Estimates from a network trained on simulations for materials that may not exist:

Q: What does ML-r2SCAN+rVV10 give for a-Hf0.39Al0.36Si0.25O1.82 (remark: a learned potential made the glass)?
A: The Young's modulus is 123 GPa.

Q: What does ML-r2SCAN+rVV10 give for amorphous Zr59La21Hf20 oxynitride with 6% N (remark: a learned potential made the glass)?
A: The Young's modulus is 124 GPa.

Q: What does ML-r2SCAN+rVV10 give for a-Zn0.71Sn0.22Zr0.07O1.29 (remark: a learned potential made the glass)?
A: The Young's modulus is 107 GPa.

Task: estimate the ML-r2SCAN+rVV10 result for a-Lu0.55B0.45O1.5 (remark: a learned potential made the glass).
Answer: Young's modulus 95 GPa

Task: estimate the ML-r2SCAN+rVV10 result for a-As0.21Te0.37Se0.24S0.18 (remark: a learned potential made the glass).
Answer: Young's modulus 17 GPa

Q: What does ML-r²SCAN give for a-Si–N (84 at.% Si and 16 at.% N) (remark: a learned potential made the glass; the modulus is about 15% above a fully relaxed glass's)?
A: The Young's modulus is 105 GPa.

Task: estimate the ML-r2SCAN+rVV10 result for a-Ti0.5Sr0.27Al0.15Ba0.08O1.575 (remark: a learned potential made the glass).
Answer: Young's modulus 81 GPa

Task: estimate the ML-r2SCAN+rVV10 result for a-Zr0.94Nb0.04Hf0.02O2.02 (remark: a learned potential made the glass).
Answer: Young's modulus 139 GPa

Task: estimate the ML-r2SCAN+rVV10 result for a-TiMgBaOxNy (Ti:Mg:Ba = 76:14:10, O:N = 87:13) (remark: a learned potential made the glass).
Answer: Young's modulus 118 GPa

Q: What does ML-r2SCAN+rVV10 give for a-In0.67W0.2Ge0.13O1.865 (remark: a learned potential made the glass)?
A: The Young's modulus is 86 GPa.

Task: estimate the ML-r2SCAN+rVV10 result for a-Y0.45Si0.55 (2.424 g/cm3) (remark: a learned potential made the glass).
Answer: Young's modulus 94 GPa

Q: What does ML-r2SCAN+rVV10 give for a-Zn0.72W0.16In0.12O1.38 (remark: a learned potential made the glass)?
A: The Young's modulus is 81 GPa.

Q: What does ML-r²SCAN give for amorphous Fe0.64Nb0.07Ga0.04B0.25 alloy (remark: a learned potential made the glass; the modulus is about 15% above a fully relaxed glass's)?
A: The Young's modulus is 180 GPa.

Task: estimate the ML-r2SCAN+rVV10 result for a-Al0.62Si0.19La0.13Y0.06O1.595 (remark: a learned potential made the glass).
Answer: Young's modulus 110 GPa

Task: estimate the ML-r2SCAN+rVV10 result for a-Sn0.29Ba0.23As0.48 (remark: a learned potential made the glass).
Answer: Young's modulus 34 GPa

Q: What does ML-r2SCAN+rVV10 give for a-Hf0.55La0.19P0.17Li0.09O1.855 (remark: a learned potential made the glass)?
A: The Young's modulus is 101 GPa.

Task: estimate the ML-r²SCAN result for amorphous Co57B25Fe18 (remark: a learned potential made the glass; the modulus is about 15% above a fully relaxed glass's).
Answer: Young's modulus 192 GPa

Q: What does ML-r2SCAN+rVV10 give for amorphous Al66Pt34 oxynitride with 11% N (remark: a learned potential made the glass)?
A: The Young's modulus is 136 GPa.

Q: What does ML-r2SCAN+rVV10 give for a-Si0.56Te0.44 (remark: a learned potential made the glass)?
A: The Young's modulus is 34 GPa.

Q: What does ML-r2SCAN+rVV10 give for a-In0.15As0.09Te0.76 (remark: a learned potential made the glass)?
A: The Young's modulus is 21 GPa.

Q: What does ML-r2SCAN+rVV10 give for a-Si-H-C-N (24 at.% H, 17 at.% C and 4 at.% N, balance Si, 1.908 g/cm3) (remark: a learned potential made the glass)?
A: The Young's modulus is 74 GPa.

Q: What does ML-r2SCAN+rVV10 give for a-Ge0.19Te0.67Se0.14 (remark: a learned potential made the glass)?
A: The Young's modulus is 18 GPa.

Q: What does ML-r2SCAN+rVV10 give for amorphous Cu79Al13Mn8 oxynitride with 22% N (remark: a learned potential made the glass)?
A: The Young's modulus is 80 GPa.

Q: What does ML-r2SCAN+rVV10 give for amorphous Hf71Al25Zr4 oxynitride with 29% N (remark: a learned potential made the glass)?
A: The Young's modulus is 163 GPa.

Q: What does ML-r²SCAN give for amorphous P93Ta7 (remark: a learned potential made the glass; the modulus is about 15% above a fully relaxed glass's)?
A: The Young's modulus is 52 GPa.

Q: What does ML-r2SCAN+rVV10 give for a-In0.55La0.45O1.5 (remark: a learned potential made the glass)?
A: The Young's modulus is 88 GPa.

Q: What does ML-r²SCAN give for amorphous Co0.52Ta0.31Sr0.17 alloy (remark: a learned potential made the glass; the modulus is about 15% above a fully relaxed glass's)?
A: The Young's modulus is 68 GPa.

Task: estimate the ML-r2SCAN+rVV10 result for amorphous Hf75Ti13Sr12 oxide (remark: a learned potential made the glass).
Answer: Young's modulus 129 GPa

Task: estimate the ML-r2SCAN+rVV10 result for amorphous Si47Zn27B26 oxide (remark: a learned potential made the glass).
Answer: Young's modulus 53 GPa

Q: What does ML-r2SCAN+rVV10 give for a-Ga0.4Zn0.1As0.08Te0.42 (remark: a learned potential made the glass)?
A: The Young's modulus is 42 GPa.

Task: estimate the ML-r2SCAN+rVV10 result for a-H-N-Si-C (14 at.% N, 12 at.% Si and 10 at.% C, balance H, 1.844 g/cm3) (remark: a learned potential made the glass).
Answer: Young's modulus 59 GPa

Q: What does ML-r2SCAN+rVV10 give for a-SiLaBaOxNy (Si:La:Ba = 56:24:20, O:N = 86:14) (remark: a learned potential made the glass)?
A: The Young's modulus is 72 GPa.